Within ML-r²SCAN+rVV10, CeNpPa6Se16 in R-3m is found to have a bare plasma frequency ω_pl of 0.53 eV.

hafnium niobium germanide (Hf₂NbGe) in P2₁/m was studied in ML-r²SCAN, where its bare plasma frequency ω_pl equals 3.67 eV.

Within ML-r²SCAN, SrAlO3 in Pnma is found to have a bare plasma frequency ω_pl of 2.05 eV.

Within ML-r²SCAN, chromium iridium silicide (CrIrSi₂) in Pna2₁ is found to have a bare plasma frequency ω_pl of 1.82 eV.

Within ML-r²SCAN+rVV10, lanthanum yttrium nitride (LaYN₄) in Imm2 is found to have a bare plasma frequency ω_pl of 3.62 eV.

Y5Sc4Ga4 in I4/m was studied in ML-r²SCAN, where its bare plasma frequency ω_pl equals 1.59 eV.

Within ML-r²SCAN, lanthanum palladium zinc silicide (La₂PdZn₄Si₃) in P-4m2 is found to have a bare plasma frequency ω_pl of 3.09 eV.

Within ML-r²SCAN, Sr₂PtZn₂ intermetallic in C2/m is found to have a bare plasma frequency ω_pl of 3.27 eV.

Within ML-r²SCAN, titanium zinc platinum oxide (Ti₈Zn₄Pt₇O) in C2 is found to have a bare plasma frequency ω_pl of 1.71 eV.

Pd₄InSn intermetallic in P-3 was studied in ML-r²SCAN, where its bare plasma frequency ω_pl equals 5.63 eV.

Within ML-r²SCAN, SrMo2O4 in P4/mmm is found to have a bare plasma frequency ω_pl of 2.51 eV.

Within ML-r²SCAN, barium magnesium iridium germanide (Ba₂MgIr₂Ge) in Ibam is found to have a bare plasma frequency ω_pl of 2.60 eV.

LuAgSn in P-62m was studied in ML-r²SCAN, where its bare plasma frequency ω_pl equals 1.76 eV.

Sc₁₂Ag₁₆Te₅As₆Au₃ in Pmc2₁ was studied in ML-r²SCAN, where its bare plasma frequency ω_pl equals 2.02 eV.

nickel selenide (Ni₉Se₈) in Fm-3m was studied in ML-r²SCAN, where its bare plasma frequency ω_pl equals 2.85 eV.

Within ML-r²SCAN, Pt₉AgSn₂ intermetallic in P4/mmm is found to have a bare plasma frequency ω_pl of 3.76 eV.